Approximate values from a learned model.

crystal & symmetry & method & predicted bandgap [eV] \\
\hline
At2CdGeO4 & I-4 & ML-G0W0 with spin-orbit coupling & 1.62 \\